A fitted model's guesses (not first-principles results)

[ML-r²SCAN] CaMnO₂ in P3₁21: electron effective mass = 0.48 m_0
[ML-r²SCAN] LaMnGaAs₂ in I4̄m2: estimated energy band gap = 0.00 eV
[ML-r²SCAN] non-crystalline nickel-silicon (59 at.% Ni and 41 at.% Si) (remark: a learned potential made the glass): energy of formation = -0.40 eV per atom
[ML-r2SCAN+rVV10] CeAsSe(102) surface in Pnma: surface formation energy = 0.84 J m-2
[ML-r2SCAN+U] Mg2Mn3O8 in Pmn21: m_h = 7.8 m_0
[an ML model of the study of adsorption in HSE06+D4 (starting from r2SCAN's structures)] La2NiP2 in P3m1, (11-20) surface: adsorption energy of sulfur from HSE06 with the D4 dispersion correction = -2.72 eV
[ML-r2SCAN+rVV10] Mg₂InAsTe₂ in Imm2: bulk modulus K = 44.2 GPa
[ML-r²SCAN] F-doped Al at 800 K: intergranular segregation free energy = -0.72 eV
[ML-r²SCAN] Ra₂ZnTeO₆ in P1̄: G-modulus = 47.7 GPa
[ML-r2SCAN with HSE06's shift] amorphous Hf71Te29 oxide (remark: a learned potential made the glass; this method failed a lab check): estimated Tauc band gap = 4.10 eV
[ML-r2SCAN+rVV10] Ta₂AgTe₄ in bilayer form (remark: this method failed a lab check): reversible work of separation per unit interface area = 0.422 J m-2
[ML-r²SCAN] Ru-doped Au at 450 K: intergranular segregation free energy = -0.10 eV
[ML-PBEsol] BaCaSnBiIrPd in Cm: estimated energy band gap = 0.00 eV
[ML-r²SCAN] ScNbO₄ in C2/c: average linear thermal expansion coefficient at 300 K = 9.6 10⁻⁶/K
[ML-r2SCAN with hybrid band edges] interface between a-Mg₀.₅Ga₀.₅O₁.₀₇N₀.₁₂ and 4H-SiC (remark: a learned potential made the glass; this method failed a lab check): electron barrier height = -0.77 eV
[ML-r²SCAN] Hf5Si3 on Si(111), with segregated O: γ_int = -0.37 J m-2